Estimated by a model fitted to DFT

Q: What does estimated r²SCAN+rVV10 give for ZrRh3(111) (Pm-3m) on top of Pt(110) (Fm-3m)?
A: The work of separation is 4.42 J/m2.

Q: What does estimated r²SCAN+rVV10 give for ScS(100) (Fm-3m) on top of ZrGe2(001) (Cmcm)?
A: The work of separation is 1.61 J/m2.

Q: What does estimated r²SCAN+rVV10 give for NbAs(001) (I4_1md) on top of BPO4(100) (I-4) (remark: this method failed a lab check: work of separation)?
A: The work of separation is 1.14 J/m2.

Task: estimate the estimated r²SCAN+rVV10 result for HfGe2(010) (Cmcm) on top of HoAs(100) (Fm-3m).
Answer: work of separation 1.5 J/m2

Q: What does estimated r²SCAN+rVV10 give for MoSi2(101) (I4/mmm) on top of CuGaS2(101) (I-42d) (remark: this method failed a lab check: work of separation)?
A: The work of separation is 1.52 J/m2.

Task: estimate the estimated r²SCAN+rVV10 result for CoSn2(101) (I4/mcm) on top of SiC(110) (F-43m) (remark: this method failed a lab check: work of separation).
Answer: work of separation 2.63 J/m2

Q: What does estimated r²SCAN+rVV10 give for K3As(0001) (P6_3/mmc) on top of BaSnO3(100) (Pm-3m)?
A: The work of separation is 1.39 J/m2.

Q: What does estimated r²SCAN+rVV10 give for I4/m Ti4O5(101) on F-43m SiC(110) (remark: this method failed a lab check: work of separation)?
A: The work of separation is 3.85 J/m2.

Q: What does estimated r²SCAN+rVV10 give for AlGaN2(010) (Pmc2_1) [wurtzite (10-10)] on top of Cu2CdSiS4(110) (Pmn2_1)?
A: The work of separation is 0.81 J/m2.

Q: What does estimated r²SCAN+rVV10 give for CuZn(110) on Ti-ended Ti2SC(0001) (211 MAX structure) (remark: this method has passed no lab check, and failed one on pairs that react)?
A: The work of separation is 3.76 J/m2.

Q: What does estimated r²SCAN+rVV10 give for BaNbO3(100) (Pm-3m) on top of CaHI(001) (P4/nmm) (remark: this method failed a lab check: work of separation)?
A: The work of separation is 0.76 J/m2.

Task: estimate the estimated r²SCAN+rVV10 result for Fd-3m LaNi2(100) on Imm2 Cu2SnTe3(010).
Answer: work of separation 2.37 J/m2

Task: estimate the estimated r²SCAN+rVV10 result for Ta5B6(111) (Cmmm) on top of Ti3InN(100) (Pm-3m).
Answer: work of separation 3.74 J/m2

Task: estimate the estimated r²SCAN+rVV10 result for Fm-3m ZrB12(111) on I4/mcm CoSn2(110).
Answer: work of separation 2.9 J/m2

Task: estimate the estimated r²SCAN+rVV10 result for Ag(100) (Fm-3m) on top of FePd(101) (P4/mmm).
Answer: work of separation 2.63 J/m2

Task: estimate the estimated r²SCAN+rVV10 result for MoB2(01-12) (R-3m) on top of YSi(010) (Cmcm).
Answer: work of separation 2.51 J/m2